Machine-learning estimates for materials that may not exist:

| compound | method | remark | density [g/cm³] |
|---|---|---|---|
| a-As21Se72S7 | ML-r2SCAN+rVV10 | a learned potential made the glass | 4.17 |
| amorphous Cu44Nb29Hf27 oxide | ML-r2SCAN+rVV10 | a learned potential made the glass | 6.50 |
| a-(Y2O3)0.508(SiO2)0.438(Al2O3)0.055 | ML-r2SCAN+rVV10 | a learned potential made the glass | 4.41 |
| a-(Al2O3)0.681(GeO2)0.224(Na2O)0.043(TiO2)0.052 | ML-r2SCAN+rVV10 | a learned potential made the glass | 3.39 |
| a-(Al2O3)0.325(SiO2)0.556(HfO2)0.119 | ML-r2SCAN+rVV10 | a learned potential made the glass | 3.32 |
| a-(SiO2)0.634(ZnO)0.29(B2O3)0.075 | ML-r2SCAN+rVV10 | a learned potential made the glass | 2.80 |
| a-Au56B44 | ML-r²SCAN | a learned potential made the glass | 13.02 |
| a-Ge25Sb33Se42 | ML-r2SCAN+rVV10 | a learned potential made the glass | 5.21 |
| a-(SnO2)0.8(CaO)0.2 | ML-r2SCAN+rVV10 | a learned potential made the glass | 5.92 |
| a-(ZrO2)0.837(Ta2O5)0.134(Al2O3)0.029 | ML-r2SCAN+rVV10 | a learned potential made the glass | 6.12 |
| amorphous Zr9Ti86Se5 | ML-r2SCAN+rVV10 | a learned potential made the glass | 4.94 |
| amorphous Hf75Co25 oxynitride with 73% N | ML-r2SCAN+rVV10 | a learned potential made the glass | 9.60 |
| a-(ZrO2)0.601(Nb2O5)0.238(Bi2O3)0.161 | ML-r2SCAN+rVV10 | a learned potential made the glass | 5.92 |
| a-Cu43W17N40 | ML-r²SCAN | a learned potential made the glass | 8.36 |
| a-(ZnO)0.517(Ga2O3)0.124(SiO2)0.213(SnO2)0.146 | ML-r2SCAN+rVV10 | a learned potential made the glass | 4.95 |
| amorphous Hf57Zr23Si20 oxide | ML-r2SCAN+rVV10 | a learned potential made the glass | 7.11 |
| amorphous As30Pb45Se25 | ML-r2SCAN+rVV10 | a learned potential made the glass | 7.10 |
| a-Hf0.62Al0.31Ba0.07O0.71N0.71 | ML-r2SCAN+rVV10 | a learned potential made the glass | 7.83 |
| a-Hf0.58Y0.42O1.559N0.154 | ML-r2SCAN+rVV10 | a learned potential made the glass | 7.74 |
| amorphous Fe78B9Si13 | ML-r²SCAN | a learned potential made the glass | 7.09 |
| Fe63Ta23Si14 metallic glass | ML-r²SCAN | a learned potential made the glass | 10.20 |
| a-In6As55Se39 | ML-r2SCAN+rVV10 | a learned potential made the glass | 4.72 |
| Ni76W16B8 metallic glass | ML-r²SCAN | a learned potential made the glass | 11.31 |
| a-(SnO2)0.754(In2O3)0.08(Al2O3)0.063(ZnO)0.103 | ML-r2SCAN+rVV10 | a learned potential made the glass | 6.31 |